Machine-learned estimates follow: all values approximate what the named method would give, and none is a calculation or measurement. Some random noise has been added.

ML-estimated HSE06 binding energy (cost of moving the two defects far apart, all species neutral) for the first-neighbour pair formed by substitutional Si on the O site and the In-on-Al substitution in rhombohedral LaAlO3: -0.3 eV.
ML-estimated HSE06 puts the defect-pair binding energy (all species neutral, positive for attraction) for a pair of adjacent defects in La2O3 comprising an extra W atom between lattice sites and Na substituting for La at 6.3 eV.
Density functional theory with ML-estimated HSE06 puts the defect-defect binding energy for the first-neighbour pair formed by the Ag-on-Si substitution and Co at an interstitial site in 4H-SiC (remark: all defects neutral) at about 3.21 eV.
Going by ML-estimated HSE06, the binding energy (cost of moving the two defects far apart, all species neutral) for fluorite CaF2 with a vacancy left by a missing Ca atom sitting right next to the W-on-Ca substitution should be about 7.5 eV.
For the binding energy (drop in energy from two distant neutral defects to one neutral pair) for an extra Nb atom on the monolayer next to Te substituting for Se in monolayer WSe2, the ML-estimated HSE06 value is 0.9 eV.
The binding energy (cost of moving the two defects far apart, all species neutral) that ML-estimated HSE06 assigns to the 1NN complex of substitutional vanadium on the Mo site with the Cr-on-Mo substitution in monolayer MoSe2 is 0.8 eV.
Checked the ML-estimated HSE06 binding energy for the Au adatom with the Al adatom as its nearest neighbour in monolayer MoSe2 (remark: all defects neutral) and got 2.21 eV.
When fluorite CeO2 in which the Ce monovacancy has captured interstitial Au is treated with ML-estimated HSE06, the neutral-state binding energy is 4.47 eV.
Q: What is the ML-estimated HSE06 defect-pair binding energy (all species neutral, positive for attraction) for the Se_O substitutional defect with Bi substituting for La as its nearest neighbour in La2O3? A: -0.8 eV.
Density functional theory with ML-estimated HSE06 puts the defect binding energy (pair and separate parts all uncharged, positive means bound) for interstitial Ti and the Au_Ga substitutional defect in adjacent positions in the wurtzite GaN lattice at 5.5 eV.
